In0.75Al0.1875Ga0.0625As0.75Sb0.25–Al0.0625Ga0.9375Sb heterointerface, (001) orientation, at the in-plane lattice constant of GaSb | ML-HSE06 + SOC (remark: this method failed a lab check) | ΔE_c (Al0.0625Ga0.9375Sb relative to In0.75Al0.1875Ga0.0625As0.75Sb0.25) 0.62 eV
glassy SiTaON (34.5 at.% Si, 1.4 at.% Ta, 46.7 at.% O and 17.3 at.% N) | an ML model of a learned potential | dens. 2.76 g/cm³
calcium platinum oxide (Ca2Pt3O8) (C2/m) | ML-r2SCAN, quasi-harmonic to first order | α_V/3 at room temperature (r2SCAN) 5.1 ppm/K
Si0.0625Ge0.9375–In0.6875Al0.3125As0.5P0.5 heterointerface, (001) orientation, at the in-plane lattice constant of AlP | ML-HSE06 + SOC (remark: this method failed a lab check) | ΔE_v (Si0.0625Ge0.9375 relative to In0.6875Al0.3125As0.5P0.5) 0.79 eV
Li6NpCr9Co2O36 (C2) | ML-r2SCAN | hole effective mass 20.4 m₀
a-ZrO2 covered by crystalline AlCr | ML-r2SCAN (remark: a learned potential made the glass) | work of separation with slabs frozen at the interface geometry 2.66 J/m²
amorphous Al59Ga41 oxide | ML-r2SCAN (remark: a learned potential made the glass) | ε_s 9.7
calcium vanadium fluoride (CaV4F12) (Im-3m) | ML-HSE06 | estimated bandgap energy 0.00 eV